Estimated by a model fitted to DFT

With estimated r2SCAN+rVV10, we obtain for P4/mcc NbTe4(100) on F-43m ScPdSb(110) (remark: this method failed a lab check: work of separation) a W_sep of 1.18 J m⁻².
With estimated r2SCAN+rVV10, we obtain for α-Li3N(11-20)/trigonal CuScS2(11-20) a W_sep of 1.95 J m⁻².
Calculations on I4/mmm TiAl3(001) on Fm-3m HoAs(100) with estimated r2SCAN+rVV10 yield a W_sep of 1.66 J m⁻².
With estimated r2SCAN+rVV10, we obtain for the Al-terminated Ti2AlC(0001)–Sb(0001) interface (remark: this method has passed no lab check, and failed one on pairs that react) a W_sep of 0.82 J m⁻².
With estimated r2SCAN+rVV10, we obtain for cubic ZnTe(100)/tetragonal Sr3Ti2O7(001) a W_sep of 0.64 J m⁻².
Calculations on face-centered cubic Pd(111)/orthorhombic LaOS(110) with estimated r2SCAN+rVV10 (remark: this method failed a lab check: work of separation) yield a W_sep of 1.47 J m⁻².
Calculations on Pnnm CrB4(100) on Pm-3m TaIr3(100) with estimated r2SCAN+rVV10 yield a W_sep of 5.94 J m⁻².
With estimated r2SCAN+rVV10, we obtain for D0a Cu3Al(001)/NaCl-type KI(100) (remark: this method failed a lab check: work of separation) a W_sep of 0.45 J m⁻².
With estimated r2SCAN+rVV10, we obtain for monoclinic TaAs2(20-1)/cubic TiC(100) a W_sep of 1.37 J m⁻².
Calculations on bct In(001)/cubic ScAl3(100) with estimated r2SCAN+rVV10 yield a W_sep of 1.58 J m⁻².
With estimated r2SCAN+rVV10, we obtain for monoclinic Co2Al9(001)/monoclinic Cu2GeS3(010) (remark: this method failed a lab check: work of separation) a W_sep of 1.52 J m⁻².
With estimated r2SCAN+rVV10, we obtain for cubic Co2MnGa(100)/tetragonal Pt3Ge(101) a W_sep of 4.16 J m⁻².